Properties predicted by machine learning (not calculations):

calcium ferrite-type strontium scandate, N incorporated on the O sublattice by ML-DFT-HSE06 (remark: further charges may be stable) -> acceptor ionization energy (0/−1) 1.90 eV
amorphous SiO2/HfO2 with an oxide layer of 50% Ti and 50% Yb, at 10.9×10¹⁴ cations/cm² by ML-DFT-r2SCAN (remark: a learned potential made the glass; this method failed a lab check; the HfO2 is largely crystalline) -> threshold voltage shift -0.084 V